| formula | symmetry | method | remark | result |
|---|---|---|---|---|
| tetragonal K2HgO2(001)/cubic strontium fluoride (110) | - | ML-r2SCAN+rVV10 with HSE06 band edges | - | valence band offset (K2HgO2 relative to SrF2) 3.64 eV |
| IrGa2Sc6 | No. 189 | ML-r²SCAN | - | estimated bandgap 0.00 eV |
| amorphous Si0.9Al0.1O1.95 on Si | - | ML-r2SCAN with hybrid band edges, after melting in r2SCAN | this method failed a lab check | CBO (Si0.9Al0.1O1.95 minus Si) 3.00 eV |
| bilayer CaB2N2H10 | - | ML-r2SCAN+rVV10 | this method failed a lab check | work of adhesion (Wad) 0.277 J/m² |